Parameter used for KCl0.69Br0.31 — ML-estimated elastic constant C12: 7.4 GPa